# Predictions of a model fitted to DFT for real and hypothetical materials (not first-principles results)

| Compound | Method | Density [g/cm³] |
|---|---|---|
| a-(SiO2)0.684(Al2O3)0.224(Y2O3)0.092 | an ML model of a learned potential | 2.82 |
| amorphous Si26Ga7S67 | an ML model of a learned potential | 1.86 |
| a-Si23Se77 | an ML model of a learned potential | 3.35 |
| a-Ge26Si14As10Se50 | an ML model of a learned potential | 4.06 |
| amorphous Si74Mg26 oxynitride with 6% N | an ML model of a learned potential | 2.43 |
| a-(Ta2O5)0.492(SiO2)0.485(Y2O3)0.023 | an ML model of a learned potential | 5.26 |
| a-Si6As14S80 | an ML model of a learned potential | 2.22 |
| amorphous Si82Ti18 oxynitride with 26% N | an ML model of a learned potential | 2.65 |
| a-As29Se71 | an ML model of a learned potential | 4.21 |
| amorphous Si51Ti31Sc18 oxide | an ML model of a learned potential | 2.92 |
| a-Si0.86Y0.14O1.241N0.459 | an ML model of a learned potential | 2.91 |
| a-La0.7Si0.3O1.529N0.08 | an ML model of a learned potential | 5.37 |